Estimated by a model fitted to DFT

## monoclinic HfO2, In on Hf's site next to interstitial O
ML-estimated HSE06 results
energy released by the reaction In_Hf(-1) + O_i(+1) → In_Hf–O_i(0): 0.57 eV